This document contains no calculations or measurements, only machine-learned estimates of what each named method would give. Some random noise has been added.

Checked the ML-estimated r2SCAN+rVV10 relaxed work of adhesion for Bi(0001) on Al-terminated V₂AlC(0001) with 2.6 Cr atoms per square nanometre trapped beneath the film (remark: this method has passed no lab check, and failed one on pairs that react) and got 1.3 J m-2.
The ML-estimated r2SCAN prediction for the segregation energy (minimum dopant energy over interface sites minus its energy within the semiconductor) of the Co interstitial located at the Si(001)/Al₂Mg₂O₅ boundary (remark: an idealized interface; a learned potential made the glass) is -0.9 eV.
With ML-estimated HSE06, the binding energy Eb (neutral defects, isolated defects minus complex) for the arsenic–silver complex (As(Si)–Ag(Si)) in zinc-blende SiGe (an ordered alloy) is about 0.88 eV.
The entry for the W_i–Nb_i center in diamond cubic silicon (Fd-3m) records the ML-estimated HSE06 binding energy of the complex (positive if bound) for neutral defects as 1.1 eV.
Within ML-estimated HSE06, the binding energy of the added interstitial for one vanadium atom in an interstitial position bound to a vacancy with one In on neighbouring lattice sites in diamond cubic Si (Fd$\bar{3}$m, #227) (remark: all defects neutral) comes to about 1.8 eV.
If ML-estimated HSE06 is used for Fe_i-Li_i in diamond cubic silicon (#227), the resulting binding energy (positive if they attract) (between neutral defects) is about 0.7 eV.
Based on ML-estimated r2SCAN, the film-substrate work of separation (including relaxation, with the impurity remaining on the surface where it is more stable) for TiN(001) on La-terminated La₂SiO₅(010) with 1/4 ML of N between them (remark: not checked against measurements) is estimated at 1.2 J m-2.
